Ca13Al11ZnNi6 (#115) by ML-DFT (r2SCAN) → bulk modulus 45.5 GPa
Sr2Sc2Se5 (#2) by ML-DFT (r2SCAN) → shear elastic modulus 26.9 GPa